These calculated values have been blurred a little, so none is exact

Calculations on Sc(Hf)–La(Hf) in ferroelectric orthorhombic HfO₂ with approximate hybrid DFT (HSE06) yield a binding energy (positive if they attract) (Fermi level at the conduction band's bottom) of -0.04 eV.
With approximate hybrid DFT (HSE06), we obtain for Sn(C)–B(C) in diamond (C) a binding energy (positive if they attract) (between neutral defects) of 2.21 eV.